Machine-learning estimates, not calculations

{"compound": "NdCd(111) grown on Ni3C(11-23)", "method": "estimated r2SCAN+rVV10", "separation work [J/m^2]": 3.4}
{"compound": "VIr3(111) grown on Cu(111)", "method": "estimated r2SCAN+rVV10", "separation work [J/m^2]": 4}
{"compound": "TiB2(10-11) grown on YAg(110)", "method": "estimated r2SCAN+rVV10", "separation work [J/m^2]": 2.7}
{"compound": "Ca(111) grown on Nb4O5(201)", "method": "estimated r2SCAN+rVV10", "separation work [J/m^2]": 1.8}
{"compound": "P-3m1 SrMg2Bi2(0001) on R-3 CrGeTe3(0001)", "method": "estimated r2SCAN+rVV10", "separation work [J/m^2]": 0.4}
{"compound": "Pt(110) grown on Ru5Si3(010)", "method": "estimated r2SCAN+rVV10", "separation work [J/m^2]": 4.5}
{"compound": "ScNi2(110) grown on Mo3Al2C(110)", "method": "estimated r2SCAN+rVV10", "separation work [J/m^2]": 4.7}
{"compound": "AlB2(10-12) grown on AgAlO2(10-10)", "method": "estimated r2SCAN+rVV10", "remark": "this method failed a lab check: work of separation", "separation work [J/m^2]": 2}